# Neural-network predictions for real and hypothetical materials

Calculations on amorphous Si69Ge24Al7 oxide with ML-r2SCAN+rVV10 (remark: a learned potential made the glass) yield a mass density (ρ) of 2.60 g/cm³.
With ML-DFT-r2SCAN, we obtain for an isolated Pd solute atom in hexagonal ruthenium metal [P63/mmc] a solution energy referenced to the solute's elemental chemical potential of 0.72 eV.